Estimated by a model fitted to DFT

- cubic Au(110) on top of hexagonal LaGa2(10-12): surrogate r²SCAN+rVV10 W_sep 2.94 J/m^2
- trigonal Ag2F(10-10) on top of tetragonal TiAl(101): surrogate r²SCAN+rVV10 W_sep 3.2 J/m^2
- I4/mcm W2B(101) on P4/mmm FePd(101): surrogate r²SCAN+rVV10 W_sep 4.32 J/m^2
- orthorhombic FeB(001) on top of cubic TiRe(100): surrogate r²SCAN+rVV10 W_sep 4.58 J/m^2
- tetragonal W5Si3(101) on top of tetragonal MoO2(100): surrogate r²SCAN+rVV10 W_sep 2.71 J/m^2
- hexagonal SrIn2P2(0001) on top of hexagonal Sc2O2S(0001): surrogate r²SCAN+rVV10 W_sep 0.57 J/m^2
- Sn(100) on CdF2(111) (fluorite structure): surrogate r²SCAN+rVV10 (remark: this method failed a lab check: a work of adhesion's change between two substrates) W_sep 0.52 J/m^2
- Fm-3m RbBr(100) on P4/nmm LiOH(001): surrogate r²SCAN+rVV10 W_sep 0.28 J/m^2